Neural-network predictions for known or invented materials:

ML-HSE06 + spin-orbit coupling predicts that Si0.9375Ge0.0625/Si0.21875Ge0.78125 on Si0.03Ge0.97(001) (remark: this method failed a lab check) has a conduction band offset (Si0.21875Ge0.78125 relative to Si0.9375Ge0.0625) of 0.68 eV.
ML-HSE06 + spin-orbit coupling gives an In0.625Ga0.375As0.6875P0.3125/In0.3125Al0.6875As0.8125Sb0.1875 heterostructure on a (001) InP substrate (remark: this method failed a lab check) a conduction band offset (In0.3125Al0.6875As0.8125Sb0.1875 relative to In0.625Ga0.375As0.6875P0.3125) of 0.72 eV.
ML-HSE06 + spin-orbit coupling predicts that a CdTe0.6875Se0.3125/In0.75Al0.25As0.75Sb0.25 heterostructure on a (110) MgSe0.25Te0.75 substrate (remark: this method failed a lab check) has a conduction band offset (In0.75Al0.25As0.75Sb0.25 relative to CdSe0.3125Te0.6875) of -0.59 eV.
ML-HSE06 + spin-orbit coupling predicts that a gallium arsenide/Al0.375Ga0.625As0.8125P0.125Sb0.0625 heterostructure on a (001) AlP substrate (remark: this method failed a lab check) has a conduction band offset (Al0.375Ga0.625As0.8125P0.125Sb0.0625 relative to GaAs) of -0.11 eV.
ML-HSE06 + spin-orbit coupling gives InSb/In0.5625Al0.4375As on GaSb(001) (remark: this method failed a lab check) a conduction band offset (In0.5625Al0.4375As relative to InSb) of -0.22 eV.
ML-HSE06 + spin-orbit coupling gives Zn0.875Cd0.125Se/Zn0.125Cd0.8125Mg0.0625Se on InP(110) (remark: this method failed a lab check) a conduction band offset (Zn0.125Cd0.8125Mg0.0625Se relative to Zn0.875Cd0.125Se) of -0.27 eV.
ML-HSE06 + spin-orbit coupling predicts that an In0.4375Al0.125Ga0.4375As/ZnS0.625Se0.0625Te0.3125 heterostructure on a (001) AlAs0.25Sb0.75 substrate (remark: this method failed a lab check) has a conduction band offset (ZnS0.625Se0.0625Te0.3125 relative to In0.4375Al0.125Ga0.4375As) of 0.53 eV.
ML-HSE06 + spin-orbit coupling predicts that GaSb/InAs0.75Sb0.25 on GaAs0.0625Sb0.9375(001) (remark: this method failed a lab check) has a conduction band offset (InAs0.75Sb0.25 relative to GaSb) of -0.86 eV.